Compound, Space group, Functional, Drude plasma energy (maximum over directions) [eV]
Hf2MnPtCu2Al2, Pmma, ML-r2SCAN meta-GGA, 2.70
Sr2CaMg3Pd3, P3m1, ML-r2SCAN+rVV10, 4.39
Y4Hf3Al3C3, P-3m1, ML-r2SCAN meta-GGA, 3.57
Th2ZnHfN, P4/mmm, ML-r2SCAN meta-GGA, 4.25
TaNbMoB6, P-6m2, ML-r2SCAN meta-GGA, 6.76
ScGaPdSi2, R-3m, ML-r2SCAN meta-GGA, 4.51
Sc3ZnGa3In2, P-62m, ML-r2SCAN meta-GGA, 3.51
Pd8In2Sb, Imm2, ML-r2SCAN meta-GGA, 5.32